Properties predicted by machine learning for real and hypothetical materials (not first-principles results)

Formula & Symmetry & System & Method & Remark & (0/-1) thermodynamic transition level above the valence band edge [eV] \\
\hline
tetragonal Li3PS4 & I-42m & S_{P} & ML-hybrid DFT (HSE06) & further charges may be stable & 2.19 \\